Predictions of a model fitted to DFT for materials that may not exist.

* a-Ga7S80Te13: ML-r2SCAN+D3 (remark: a learned potential made the glass) predicted energy gap excluding band tails 1.47 eV
* MgNiGe [Pnma, #62]: ML-r2SCAN meta-GGA resistivity ρ at 300 K 18.8 micro-ohm cm
* La3Ga5SnO14 [P321]: ML-r2SCAN meta-GGA ΔH_f -2.65 eV/atom
* cubic CsPbBr3(100)/hexagonal PtSn(10-11) junction: ML-r2SCAN+rVV10 (remark: this method failed a lab check) W_sep 0.87 J m-2